Within ML-r2SCAN meta-GGA, α-FeSi2 on GaN(000-1) is found to have a specific interfacial energy of 0.9 J m-2.
a Zr₃Ir/Si(110) stack was studied in ML-r2SCAN meta-GGA, where its specific interfacial energy equals -0.4 J m-2.
ScSe on c-BN(110) was studied in ML-r2SCAN meta-GGA, where its specific interfacial energy equals 2.6 J m-2.
RuB2 on ZnTe(110) was studied in ML-r2SCAN meta-GGA, where its specific interfacial energy equals 1.6 J m-2.